- orthorhombic SrIn2Se4 in Fddd, Va_Se: ML-r2SCAN+rVV10 with HSE06 band edges (remark: further charges may be stable) (0/-) acceptor level above the valence band 2.43 eV
- Fe3CoNi4O10 in P1: ML-r2SCAN+U shear modulus μ 81 GPa
- monoclinic Ca6AsP2Br3 in C2/m: ML-r2SCAN+rVV10 effective mass of holes 2.05 m₀
- RhTa2O6 in P-31m, (0001) surface: ML-DFT-r2SCAN valence band maximum below the vacuum level 5.41 eV
- film of ZrB2 on GaP(110): ML-DFT-r2SCAN areal energy density of the interface 1.41 J/m2
- LiSi2N3 in Cc, (010) surface: ML-DFT-r2SCAN ΔE_Cl* (r2SCAN) -1.00 eV
- MgCdTeSe in R3m: ML-DFT-r2SCAN electronic part of the relative permittivity at the r²SCAN level 5.78
- CsRbCd4O5 in P-1: ML-r2SCAN+D4 (remark: without LO-TO splitting) highest Γ-point phonon frequency 549 cm⁻¹